Estimates, from a fitted model

# ML-estimated band gap [electronvolts]; ML-estimated thermal conductivity [W/(m K)]
Sm3Co4NiSe3O20 2.73, 2.4
hexagonal LiY3GeSe7 (P63) 2.07, 0.9
Cs3PrO8 3.68, 0.79
monoclinic SrPt(PO4)2 (C2/c) 2.50, 3.3
Cd3Cs2S4 3.18, 0.9
Sr2GaBiSe5 1.83, 0.57
Mg0.38SeZn0.62 3.26, 4.0
Ca0.6Ba0.4Cd2P2 1.44, 2.6
CdAl3Ga5S13 3.50, 1.6
Ag3As0.16Sb0.84Se3 1.69, 0.23
WSe1.5O0.5 1.50, 15
Sr2Ni0.09Zn0.91TeO6 4.09, 2.4
V2Cd3SnS10 1.56, 1.0
HfP2Se6 1.76, 1.8
CaIr0.54Pt0.46O3 0.47, 4.3
Rb2NaCoCl6 2.70, 0.9
Ca3HgI8 3.48, 0.64
Cu3B6ClO10 3.50, 5.6
Cu2In2GeS6 1.85, 1.9
Ba2YGaO5 4.85, 2.0
Ag6PO5Cl (F-43m) 2.18, 0.77
nickel(IV) oxide 0.96, 61
Sr1.7Ba0.3TaInO6 4.04, 2.7
Ba3AlAs2.25P0.75 1.07, 0.9
K2Mg2S3 3.91, 2.3
TbS3 2.02, 3.1
triclinic IrOSe (P-1) 0.89, 8
orthorhombic EuHgSnSe4 (Ama2) 1.81, 0.62
Na0.87Li0.13AsSe2 1.71, 0.78
Mg2Ge0.2Sn0.8 0.37, 3.8
CsDyCdS3 3.20, 1.1
Ni0.85Cu0.15MnSe2 0.92, 2.0